A fitted model's guesses (not simulated directly):

monoclinic SrSiAs₂(111̄) surface [C2/c], from the bulk band edges | ML-HSE06 | IP: 4.20 eV
Li(110) on Nb2O5(100) (B-type pentoxide structure) | ML-r2SCAN+rVV10 with HSE06 band edges | Schottky barrier to the conduction band: 0.26 eV
glassy TiO₂/SiO₂-doped Al₂O₃ (11 mol% TiO₂ and 5.5 mol% SiO₂) | ML-r2SCAN+rVV10 (remark: a learned potential made the glass) | density: 3.21 g/cm^3
tetragonal Sr₄Mg₄GaGe₇Au₄ [I4̄m2] | ML-r2SCAN | predicted E_g: 0.00 eV
orthorhombic CdGaSbSe [Pca2₁] | ML-r2SCAN | low-frequency dielectric constant: 13.0
cubic Tl₂NaAgF₆ [Fm3̄m] | ML-HSE06 | predicted E_g: 2.69 eV
SmCoSi4 [Cmcm] | ML-r2SCAN | E_f: -0.48 eV per atom
orthorhombic HgZnS₂ [Pmn2₁], substitutional rhodium on the zinc site, in the growth that favours it most | ML-r2SCAN with HSE06 band edges (remark: further charges may be stable) | ΔH_f (E_F = E_VBM + E_g/2): 1.14 eV